Surrogate-model predictions

crystal	functional	remark	work of separation [J/m²]
Im-3m Mo(110) on Pmmn Ag3Sn(021)	ML-predicted r2SCAN+rVV10	-	3.01
Zn₂SnO₄(001) [spinel (100)] on a cubic GeTe(100) substrate	ML-predicted r2SCAN+rVV10	-	1.46
Sc₂C(011̄1) on an Y₅Si₃(101̄0) substrate	ML-predicted r2SCAN+rVV10	-	2.11
Zn(101̄0) on a body-centered cubic W(100) substrate	ML-predicted r2SCAN+rVV10	-	3.63
Fd-3m ZnFe2O4(100) on Fm-3m CrN(100)	ML-predicted r2SCAN+rVV10	-	2.02
HfMo₂(110) on a BaPd(010) substrate	ML-predicted r2SCAN+rVV10	-	1.96
WC(101̄0) on a SrCuAs(101̄0) substrate	ML-predicted r2SCAN+rVV10	this method failed a lab check: work of separation	1.66
Ba₂Nb₅O₉(001) on a VP(101̄0) substrate	ML-predicted r2SCAN+rVV10	-	1.22
I41md NbAs(101) on Cmcm HfTe5(010)	ML-predicted r2SCAN+rVV10	-	0.7
Pb(110) on a Dy₂O₃(110) substrate	ML-predicted r2SCAN+rVV10	this method failed a lab check: work of separation	0.77
PbTi₃O₇(001) on a ThS₂(001) substrate	ML-predicted r2SCAN+rVV10	-	1.18
Ta₂N(0001) on a HoHg(110) substrate	ML-predicted r2SCAN+rVV10	-	3.39
Si(100) on a HoN(100) substrate	ML-predicted r2SCAN+rVV10	-	1.69
TiN(001) bonded to NiSi(210)	ML-predicted r2SCAN+rVV10	this method has passed no lab check, and failed one on pairs that react	1.86
Co(0001) on W2C(111) (ζ-Fe2N structure)	ML-predicted r2SCAN+rVV10	this method has passed no lab check, and failed one on pairs that react	3.89
HfH₂(112) on a K₂Se₃(110) substrate	ML-predicted r2SCAN+rVV10	this method failed a lab check: work of separation	1.37